Estimates, from a fitted model

# ML-estimated mean atomic volume [Å³]; ML-estimated formation enthalpy [eV/at.]
U<sub>2</sub>BiH<sub>3</sub>N<sub>10</sub> is 13.53, -0.24
ThAgAsO is 18.15, -1.95
USnSe is 24.7, -1.04
UHfAs<sub>2</sub> (No. 62) is 21.1, -1.17
B<sub>2</sub>Ni<sub>3</sub>U is 11.27, -0.41
Ca6Y2Th4O17 is 14.91, -3.71
Rb<sub>2</sub>UMo<sub>3</sub>O<sub>13</sub> is 17.68, -2.36
NpSnB5O11F is 11.45, -2.77
UB2Ge3 is 14.91, -0.33
Fe<sub>11</sub>Ga<sub>20</sub>U<sub>4</sub> is 15.37, -0.28
Pa<sub>2</sub>H<sub>15</sub>N<sub>6</sub>Cl<sub>7</sub> is 13.47, -0.92
Rb<sub>2</sub>U<sub>3</sub>S<sub>2</sub>O<sub>14</sub> is 17.08, -2.62
Na<sub>2</sub>U<sub>4</sub>Te<sub>4</sub>O<sub>25</sub> (No. 15) is 14.25, -2.20
H<sub>4</sub>C<sub>5.7</sub>Th<sub>0.3</sub>BrClS is 14.94, -0.13
CoS<sub>3</sub>U<sub>3</sub>O<sub>2</sub> is 17.27, -2.23
U<sub>10</sub>CrH<sub>6</sub>O<sub>5</sub> is 14.73, -1.26
CsPuS7As2 is 26.9, -0.83
Th3Co3Te4 is 23.3, -0.98
NpO<sub>5</sub>STl is 16.75, -2.10
U<sub>5</sub>B<sub>24</sub>Mo<sub>9.8</sub>Te<sub>0.2</sub> is 10.51, -0.56
AgUO<sub>4</sub> is 14.08, -2.29
UAlB<sub>14</sub> is 8.35, -0.29
I<sub>2</sub>Pa<sub>4</sub>O<sub>13</sub> is 14.65, -2.98
U5P4Pd4 is 18.72, -0.95